Approximate values from a learned model for known or invented materials.

With ML-HSE06, we obtain for Cu₆Ge₄Si₆P₁₂S (space group I4̄3m) a predicted bandgap of 1.4 eV. Calculations on MgNiGe₃O₅ (space group R3m) with ML-HSE06 yield a predicted bandgap of 2.1 eV. Calculations on BaMoBr₇ (space group P2₁/c) with ML-HSE06 yield a predicted bandgap of 0.8 eV. With ML-HSE06, we obtain for NiPt₃ (space group Pmmm) a predicted bandgap of 0.0 eV. Calculations on Th₂TaNbN₆ (space group P2₁/c) with ML-GW (G₀W₀@r2SCAN) yield a predicted bandgap of 1.5 eV. With ML-HSE06, we obtain for BrO₂P (space group Cmcm) a predicted bandgap of 5.1 eV. With ML-DD-RSH-CAM with spin-orbit coupling, we obtain for Cs2Ca2Zr2Be3F20 (space group P-1) a predicted bandgap of 11.3 eV. With ML-HSE06, we obtain for C₁₆H₁₄Br₂S₂ (space group P4) a predicted bandgap of 3.9 eV. With ML-HSE06, we obtain for YTi₇Cu₃Bi₃O₂₁ (space group Pmmn) a predicted bandgap of 0.2 eV. Calculations on ScBF6 (space group Fm-3m) with ML-HSE06 yield a predicted bandgap of 9.0 eV. With ML-HSE06, we obtain for Ca₄HfN₄ (space group R3m) a predicted bandgap of 2.1 eV. Calculations on Ag₁₆Ga₈Bi₈Se₃₁S (space group P1) with ML-HSEsol yield a predicted bandgap of 1.4 eV. With ML-HSE06, we obtain for SrNi₂P₂ (space group I4/mmm) a predicted bandgap of 0.0 eV. With ML-HSE06, we obtain for Na4Tl6Te4O23 (space group P-1) a predicted bandgap of 2.0 eV. With ML-HSE06, we obtain for double perovskite Ba₂LaIrO₆ (space group R3̄) a predicted bandgap of 1.1 eV. Calculations on SrPt(SbO₄)₂ (space group C2/m) with ML-HSE06 yield a predicted bandgap of 3.3 eV.